Estimates for ideal, clean interfaces

compound  method  remark  work of separation [J/m²]
Ag(001) on C-ended Ti3AlC(001) (antiperovskite structure)  ML-predicted r2SCAN+rVV10  this method has passed no lab check, and failed one on pairs that react  2
cubic CoGa(110)/orthorhombic MgB7(010) junction  ML-predicted r2SCAN+rVV10  this method failed a lab check: work of separation  2.2
rhombohedral BaNiF6(11-20)/hexagonal BeO(11-20) junction  ML-predicted r2SCAN+rVV10  -  0.5
I4/mmm In(101) on Pbcn FeAl3Si2(110)  ML-predicted r2SCAN+rVV10  -  1.5
cubic NaCl(100)/hexagonal PbI2(0001) [4H polytype] junction  ML-predicted r2SCAN+rVV10  -  0.2
rhombohedral KNdTe2(0001)/trigonal MgCl2(0001) junction  ML-predicted r2SCAN+rVV10  -  0.2
R-3m KLaO2(0001) on Fm-3m Mg2Si(111)  ML-predicted r2SCAN+rVV10  -  0.2
Im-3m W(100) on P63/mmc Ti2GaN(0001)  ML-predicted r2SCAN+rVV10  -  5.1
zinc-blende BeTe(100)/tetragonal CdSnP2(100) junction  ML-predicted r2SCAN+rVV10  -  0.8
I4/mcm Mo2B(001) on Cmcm Pd3Te2(010)  ML-predicted r2SCAN+rVV10  -  3.4
cubic TiRu(111)/tetragonal MgH2(100) junction  ML-predicted r2SCAN+rVV10  this method failed a lab check: work of separation  2.5
cubic LaSe(100)/rhombohedral Ti8C5(01-12) junction  ML-predicted r2SCAN+rVV10  -  1.4